Approximate values: calculated results with some random noise added.

If approximate HSE06 is used for the complex formed by O-site C and a Li interstitial in m-HfO₂, the resulting metastable (3+/4+) defect level above the top of the valence band is 2.4 eV.
For the metastable (2−/−) defect level above the top of the valence band for Hf-site Ba in monoclinic HfO₂ (P2₁/c, #14), the approximate r²SCAN value is 0.47 eV.
If approximate HSE06 is used for the complex formed by Hf-site La and a H interstitial in ordered Hf₀.₅Zr₀.₅O₂ (Pc, #7, an ordered alloy), the resulting metastable (2−/−) defect level above the top of the valence band is 1.65 eV.
The approximate r²SCAN functional places the metastable (−/0) defect level above the top of the valence band for the complex formed by Hf-site Lu and a Cu interstitial in monoclinic HfO₂ at 5.05 eV.
Question: For Al on Ga's site next to interstitial O in InGaZnO4 (P2/m, an ordered alloy), what is the metastable (2−/−) defect level above the top of the valence band in approximate HSE06? Answer: about 2.41 eV.
If you need the metastable (−/0) defect level above the top of the valence band for the complex formed by Si-site Sc and a F interstitial in 4H-CSi (P6₃mc, #186), approximate r²SCAN gives about 1.3 eV.
This section concerns the complex formed by N-site As and a N monovacancy in wurtzite GaN, whose metastable (2+/3+) defect level above the top of the valence band in approximate HSE06 is about -0.14 eV.
In this work, the metastable (3−/2−) defect level above the top of the valence band for the complex formed by Hf-site Mg and Hf-site Sr in HfO₂ (Pca2₁, #29) (remark: the host may rearrange around Mg_Hf–Sr_Hf(-2)) at the approximate HSE06 level is about 2.18 eV.
In the approximate r²SCAN description of the complex formed by antisite Si on the C sublattice and a F interstitial in 4H-CSi (P6₃mc, #186), the metastable (0/+) defect level above the top of the valence band is 1.50 eV.
In approximate PBE0, the metastable (2+/3+) defect level above the top of the valence band associated with N on O's site in ZrSiO4 (I41/amd) is about 1.21 eV.
Our approximate HSE06 estimate of the metastable (−/0) defect level above the top of the valence band for the complex formed by Zr-site Si and Zr-site Si in m-O₂Zr is about 5.6 eV.
